Values estimated by a neural network for possibly hypothetical materials

CrCaSrCl7 (space group Pnma); ML-r²SCAN+U; F_vib(1000 K) -402 meV per atom
Hf2Ag3F14 (space group C2/m); ML-r2SCAN meta-GGA; F_vib(1000 K) -331 meV per atom
Tl4CsCl5 (space group Immm); ML-r²SCAN+rVV10; F_vib(1000 K) -612 meV per atom
CaSnF6 (space group P-1); ML-r2SCAN meta-GGA; F_vib(1000 K) -314 meV per atom
SbAsFe2 (space group Cm); ML-r²SCAN+rVV10; F_vib(1000 K) -397 meV per atom
Ag10H14CdN4O4 (space group Pma2); ML-r²SCAN+rVV10; F_vib(1000 K) -141 meV per atom
Rb2Se5 (space group I4/m); ML-r²SCAN+rVV10; F_vib(1000 K) -530 meV per atom
Y3Sc5N8 (space group R-3m); ML-r2SCAN meta-GGA; F_vib(1000 K) -208 meV per atom
Ra2Sb4SrPtO10 (space group Cmmm); ML-r2SCAN meta-GGA; F_vib(1000 K) -324 meV per atom
Ta3BiO9 (space group Pnma); ML-r2SCAN meta-GGA; F_vib(1000 K) -231 meV per atom
DyTiAsO2 (space group Cmcm); ML-r2SCAN meta-GGA; F_vib(1000 K) -285 meV per atom
MgMn6O (space group P4/mmm); ML-r2SCAN meta-GGA; F_vib(1000 K) -329 meV per atom
MgCdTe2 (space group Pm); ML-r²SCAN+rVV10; F_vib(1000 K) -502 meV per atom
ordered MgTe0.75Se0.25 (space group P-4m2); ML-r²SCAN+rVV10; F_vib(1000 K) -423 meV per atom
CeZr3O8 (space group P1); ML-r2SCAN meta-GGA; F_vib(1000 K) -213 meV per atom
MnNa2S2 (space group C2/m); ML-r²SCAN+rVV10; F_vib(1000 K) -376 meV per atom
ordered Hg0.25Cd0.75O (space group Pmn21); ML-r2SCAN meta-GGA; F_vib(1000 K) -363 meV per atom
calciotantite (Ta4CaO11); ML-r2SCAN meta-GGA; F_vib(1000 K) -212 meV per atom
V2Nb2ScO10 (space group P2); ML-r²SCAN+U; F_vib(1000 K) -186 meV per atom
Cd2Sr2As2O (space group I4/mmm); ML-r²SCAN+rVV10; F_vib(1000 K) -445 meV per atom
Al3BBr4O4 (space group P21/c); ML-r²SCAN+U+rVV10; F_vib(1000 K) -250 meV per atom
AlGaBa2S5 (space group Pnma); ML-r²SCAN+rVV10; F_vib(1000 K) -371 meV per atom
Sr2AgHfS5 (space group Cmc21); ML-r2SCAN meta-GGA; F_vib(1000 K) -413 meV per atom
AgGa2AsSe2 (space group I-4m2); ML-r²SCAN+rVV10; F_vib(1000 K) -443 meV per atom
NbZrTe4 (space group Cmcm); ML-r²SCAN+rVV10; F_vib(1000 K) -471 meV per atom
ordered Mg0.5Cd0.5Se (space group R-3); ML-r²SCAN+rVV10; F_vib(1000 K) -445 meV per atom
C8H6N2O (space group P21/c); ML-r2SCAN meta-GGA; F_vib(1000 K) 44 meV per atom
VMn14Li7F51 (space group C2/c); ML-r²SCAN+U; F_vib(1000 K) -263 meV per atom
Na3Ca3AlP4 (space group P63mc); ML-r2SCAN meta-GGA; F_vib(1000 K) -352 meV per atom
V2PbO7 (space group P-1); ML-r²SCAN+U; F_vib(1000 K) -231 meV per atom
Pd4Sr3BaF24 (space group I41/a); ML-r2SCAN meta-GGA; F_vib(1000 K) -295 meV per atom
MoSi62N (space group R3m); ML-r2SCAN meta-GGA; F_vib(1000 K) -220 meV per atom